Rough figures, taken from calculations and perturbed at random

formula & symmetry & system & theory & remark & binding energy (positive if they attract) (between neutral defects) [eV] \\
\hline
monoclinic HfO2 & P21/c & Ba on Hf's site next to Si on Hf's site & approximate HSE06 & the host may rearrange around Ba_Hf–Si_Hf(0); the host may rearrange around Ba_Hf(0) & 1.89 \\